Estimated by a model fitted to DFT

Q: What does ML-HSE06 give for a complex of S substituting for Si and a single Cl atom replacing Si at nearest-neighbour separation in diamond cubic Si (Fd-3m)?
A: The energy released by the reaction Cl_Si(+1) + S_Si(+1) → Cl_Si–S_Si(+2) is 2.41 eV.

Q: What does ML-estimated HSE06 give for the first-neighbour pair formed by Al at an interstitial site and Zn at a site normally held by Al in zinc-blende AlAs?
A: The neutral binding energy is 2.73 eV.

Task: estimate the surrogate HSE06 result for a complex of a Li atom at an interstitial site and a Ni interstitial in wurtzite GaN.
Answer: binding energy when E_F lies at the valence band's top -0.87 eV

Q: What does estimated r2SCAN give for the -4 state of Cd on the Al site paired with a Al vacancy in α-Al2O3?
A: The migration barrier is 2.47 eV.

Q: What does ML-HSE06 give for a complex of substitutional Be on the Zr sublattice and Sc substituting for Hf in Hf0.5Zr0.5O2 in hafnia's polar orthorhombic form, with Hf and Zr in alternate (001) planes?
A: The binding energy associated with Be_Zr(+1) + Sc_Hf(0) → Be_Zr–Sc_Hf(+1) is 1.15 eV.

Task: estimate the ML-predicted HSE06 result for Sc on Hf's site next to interstitial Fe in monoclinic HfO2 (remark: shallow levels aren't counted).
Answer: distance of the 0/-1 level below the conduction band 1.76 eV

Task: estimate the ML-predicted HSE06 result for F on O's site next to Re on Sc's site in cubic Sc2O3.
Answer: binding energy (positive if they attract) (F_O(+1) + Re_Sc(+3) → F_O–Re_Sc(+4)) -0.85 eV

Task: estimate the ML-estimated HSE06 result for the Ni interstitial directly beside the N-on-C substitution in diamond (C) (remark: shallow levels aren't counted).
Answer: transition level below conduction band (+2/+1) 4.94 eV

Task: estimate the ML-predicted HSE06 result for substitutional sodium on the aluminum sublattice paired with an extra, interstitial beryllium atom in wurtzite AlN (P63mc).
Answer: binding energy at E_F = mid-gap 3.38 eV

Task: estimate the ML-estimated HSE06 result for a complex of Hf on the Si site and a Li_i interstitial in β-Si3N4 (P63/m) (remark: shallow levels aren't counted).
Answer: transition level above valence band (-2/-3) 5.59 eV

Task: estimate the estimated HSE06 result for the As-on-O substitution as a nearest neighbour of Al at a site normally held by La in hexagonal La2O3.
Answer: fixed-charge binding energy (q = 0) 1.06 eV

Task: estimate the surrogate HSE06 result for Mg replacing a Sn atom paired with S substituting for O in rutile SnO2.
Answer: binding energy (positive if they attract) (Mg_Sn(0) + S_O(+4) → Mg_Sn–S_O(+4)) 4.92 eV

Q: What does ML-HSE06 give for interstitial W atoms in charge state +3 in In0.5Ga0.5As, with In and Ga in alternate (001) planes (the real alloy is mostly random)?
A: The hopping barrier for long-range diffusion is 1.35 eV.

Task: estimate the ML-estimated HSE06 result for the W_Ga-Co_i complex in monoclinic Ga2O3.
Answer: binding energy (positive if they attract) (W_Ga(0) + Co_i(+1) + e⁻ → W_Ga–Co_i(0)) 0.17 eV

Q: What does ML-HSE06 give for the interstitial Ge atom in the +4 charge state in ZrSiO4 (I41/amd) (zircon-type)?
A: The diffusion barrier is 1.06 eV.

Task: estimate the ML-predicted HSE06 result for a nearest-neighbor pair of Se replacing an O atom and C in place of one O atom in bixbyite Y2O3 (remark: shallow levels aren't counted).
Answer: transition level above valence band (+4/+2) 2.64 eV